Learned estimates of DFT results for known or invented materials (not first-principles results)

MgHg$_3$Se$_4$ (P$\bar{4}$3m, cubic), interstitial H (H$_{\mathrm{i}}$) / an ML model of the study of a defect (r2SCAN+rVV10, against HSE06's band edges) (remark: further charges may be stable) / defect formation energy for a midgap Fermi level, minimized over the allowed atomic chemical potentials: 0.8 eV
Cr$_3$Co$_3$MoP$_8$ (P2$_1$/m, monoclinic) / ML-r²SCAN (remark: without LO-TO splitting) / highest-frequency Γ mode without LO–TO splitting: 445 1/cm
PdGa$_5$ contact on InAlP$_2$ (001) / ML-r²SCAN / interfacial energy: 0.4 J m-2
Hf$_5$Sb (P2, monoclinic), interchange of one Hf atom and one Sb atom, charge: 0 / ML-r²SCAN / formation energy of a pair of neighbouring anti-site defects: 1.3 eV
a-Al$_{86}$N$_{12}$O$_2$ (ρ = 2.291 g/cm³) / ML-r2SCAN+rVV10 (remark: a learned potential made the glass) / E: 110 GPa
iridium (111)/palladium silicide (10$\bar{1}$1) / ML-r2SCAN+rVV10 (remark: this method failed a lab check) / interfacial work of separation: 3.4 J m-2
La2In18Fe3Co28 (R-3m) / ML-r²SCAN / ΔE$_f$: 0.0 eV/atom
FrKGeSeS$_2$ (C2/m, monoclinic) / ML-HSE06 / predicted energy band gap: 3.0 eV
BaLa2ZnO5 (Pnma) / ML-HSE06 / ion-clamped dielectric constant: 4.1
holmium oxysulfide (P$\bar{3}$m1, trigonal) / ML-r²SCAN / bulk elastic modulus: 135 GPa
largely disordered Tl on amorphous HfSiO4 / ML-r²SCAN (remark: a learned potential made the glass; this method failed a lab check) / EWF: 4.0 eV
a-Si$_{0.8}$Tm$_{0.2}$O$_{1.9}$ on gallium nitride / ML-r2SCAN with hybrid band edges (remark: a learned potential made the glass; this method failed a lab check; 4f levels left out) / E$_c$(Si$_{0.8}$Tm$_{0.2}$O$_{1.9}$) - E$_c$(GaN): 3.6 eV